Tm6Mn3Te [P21/m] | ML-r2SCAN | rms Fermi velocity: 1.57 ×10⁵ m/s
orthorhombic K₃Al₂(PO₄)₃ [No. 33] | ML-r²SCAN+rVV10 | magnetic moment: 0.000 μB per atom
monoclinic FrCeTlI₄Cl₂ [No. 14] | ML-r²SCAN+SOC | valence spin splitting coefficient α: 0.0000 eV Å
trigonal BaBi₂O₆ [No. 162] | ML-r²SCAN shifted to the HSE06 gap | birefringence at 589 nm: 0.078
amorphous Li45Si46Mg9 oxide | ML-r²SCAN+rVV10 (remark: a learned potential made the glass) | mean coordination of the cations: 4.00
cubic Hf₆Co₆C [No. 227] | ML-r2SCAN | vibrational free energy (100 K): 31.5 meV/atom
FeCu6Ge [P-6m2] | ML-r2SCAN | interband ε2 (5 eV): 7.32
monoclinic Ba₂MgAl₂Sb₄ [No. 12] | ML-GW (G0W0@r²SCAN) | estimated least direct gap with spin-orbit coupling: 0.82 eV
Nb14RhGa [Cmmm] | ML-r2SCAN | interband ε2 (1 eV): 60
tetragonal Mg₂Sc₁₃TiV₂Mo₅ [No. 139] | ML-r2SCAN | resistivity times mean free path along best axis: 22.8 ×10⁻¹⁶ Ω m²
trigonal LaMg₈TiIn₁₀ [No. 147] | ML-r2SCAN | elastic constant (C13): 36 GPa
orthorhombic Al₃Si₂(001) surface [No. 51] | ML-r2SCAN | tensile surface stress averaged over directions: 0.87 N/m